Output of a DFT surrogate for known or invented materials:

amorphous As50Ca50 oxynitride with 33% N
functional: ML-HSE
remark: a learned potential made the glass
estimated bandgap with tail states: 3.6 eV

Si0.69Sr0.17Mg0.14O1.36N0.22 glass
functional: ML-r²SCAN
remark: a learned potential made the glass
estimated bandgap with tail states: 3.7 eV

SiO2–Y2O3–Ta2O5 glass (55.1 mol% SiO2, 25.4 mol% Y2O3, 19.6 mol% Ta2O5)
functional: ML-HSE
remark: a learned potential made the glass
estimated bandgap with tail states: 5.2 eV

amorphous Ge22Sb10Si11Te57
functional: ML-HSE
remark: a learned potential made the glass
estimated electronic band gap ignoring tail states: 1.4 eV